crystal, space group, case, method, remark, result
V₃Si(110) (Pm3̄n) deposited on CdZnTe₂(100) (P4̄m2) [zincblende (110)], -, -, ML-r²SCAN+rVV10 with HSE06 band edges, this method failed a lab check, ΦBn 0.43 eV
Ag₂S₂O₅, "Imm2, #44", -, ML-r²SCAN+rVV10, -, rigidity modulus 8.8 GPa
Hf₃Sc₃W₂N₈, "Pm3̄m, #221", -, ML-HSE06, -, predicted band gap Eg 0.00 eV
Ni₉InAs₂, "Fd3̄m, #227", -, ML-r²SCAN, -, predicted band gap Eg 0.00 eV
Sn, I41/amd, dilute Ba solute, ML-r²SCAN, -, dissolution energy from the elemental solute -1.16 eV
Ce3Cu4Al2, P-62m, (21-30) surface, ML-r²SCAN, -, surface energy σ 1.23 J m⁻²
phosphorene monolayer/VTe₂ interface, -, -, ML-r²SCAN+rVV10 with HSE06 band edges, this method failed a lab check, ΦBn 0.96 eV
crystalline WZrN₂ deposited on a-SiO₂, -, -, ML-r²SCAN, a learned potential made the glass; this method failed a lab check, WF_eff 4.40 eV
C₁₂H₆Br₄, "C2/c, #15", -, ML-HSE06, -, predicted band gap Eg 4.04 eV
amorphous As30Sb12S58, -, -, an ML model of a learned potential, -, mass density 3.33 g/cc
SrB₂O₄, "Pbcn, #60", -, ML-r²SCAN+rVV10, -, static εr 6.7
ZnPdF₆, "R3̄, #148", "vanadium dopant on a palladium site, under the most favorable growth conditions for the defect", ML-r²SCAN with HSE06 band edges, further charges may be stable, defect formation energy at mid-gap 0.36 eV